Estimated by a model fitted to DFT

{"formula": "SrWO4 (001)/Ca2Ta2O7 (100) junction", "xc": "surrogate r2SCAN+rVV10", "ideal work of separation [J/m^2]": 1.2}